Estimates, from a fitted model

Columns: ML-estimated bandgap [eV]; ML-estimated hardness [gigapascals]
Au₄Se₃O₄ (Amm2, No. 38), 1.28, 2.0
Ir₀.₂₆Cu₀.₇₄O₂, 0.47, 6.6
Zr2Ca5N6, 1.95, 7.9
BaIn₂Te₄, 1.52, 1.3
MnGeO₂, 2.55, 3.9
Ba₃B₃P₅, 1.59, 4.3
Sr2Ag2ZrS5, 1.77, 1.9
Y₆FeO₁₂, 1.96, 9